| Compound | Space group | System | Method | Result |
|---|---|---|---|---|
| HfSe(BO₃)₂ | R3̄ | temperature: 300 | ML-r2SCAN | lattice contribution to the thermal conductivity at 300 K (directional average, single isotope per element, r2SCAN + BTE) 6 W m-1 K-1 |
| CdNiF5 | C2/c | at 300 K | ML-r2SCAN+U | lattice thermal conductivity without isotope scattering 2.1 W m-1 K-1 |
| CuGaRhO₄ | P4₁22 | calculated at 300 K | ML-r2SCAN | lattice thermal conductivity without isotope scattering 5 W m-1 K-1 |
| BaSe | Fm3̄m | - | ML-r2SCAN+rVV10 | lattice contribution to the thermal conductivity at 300 K (directional average, single isotope per element, r2SCAN + BTE) 10 W m-1 K-1 |
| Y₁₄MgC₇F₁₆ | P3̄m1 | calculated at 300 K | ML-r2SCAN+rVV10 | lattice thermal conductivity without isotope scattering 5 W m-1 K-1 |
| MoB₂S₄ | Pnn2 | calculated at 300 K | ML-r2SCAN+rVV10 | lattice thermal conductivity without isotope scattering 68 W m-1 K-1 |
| breathing pyrochlore CuGaCr₄S₈ | - | temperature: 300 | ML-r2SCAN+rVV10 | lattice contribution to the thermal conductivity at 300 K (directional average, single isotope per element, r2SCAN + BTE) 17 W m-1 K-1 |
| Ba2UVO6 | R-3m | at 300 K | ML-r2SCAN+U+rVV10 | lattice thermal conductivity without isotope scattering 3.0 W m-1 K-1 |